compound; space group; system; functional; result
orthorhombic Ti₃Sr₄O₁₀; Fmm2; at 300 K; ML-r2SCAN meta-GGA; lattice thermal conductivity without isotope scattering 3.5 W m⁻¹ K⁻¹
orthorhombic ordered Cs₁.₂Na₀.₈Cd₀.₄Hg₀.₆Ge; Cmcm; temperature: 300; ML-r2SCAN meta-GGA; lattice contribution to the thermal conductivity at room temperature (directional average, single isotope per element, r2SCAN + BTE) 0.33 W m⁻¹ K⁻¹
monoclinic Sc₂Te₃O₉; P2₁/c; at 300 K; ML-r2SCAN meta-GGA; lattice thermal conductivity without isotope scattering 2.00 W m⁻¹ K⁻¹
orthorhombic CaBa₂F₆; Immm; at 300 K; ML-r2SCAN meta-GGA; lattice thermal conductivity without isotope scattering 3.3 W m⁻¹ K⁻¹